ML-r²SCAN predicts that Sn$_{2}$Ni$_{5}$Ga$_{9}$Mg$_{2}$ (R$\bar{3}$m, no. 166) has a shear modulus G of 39 GPa.
ML-r2SCAN+rVV10 predicts that C$_{11}$H$_{11}$NO$_{6}$ (P$\bar{1}$, no. 2) has a shear modulus G of 7 GPa.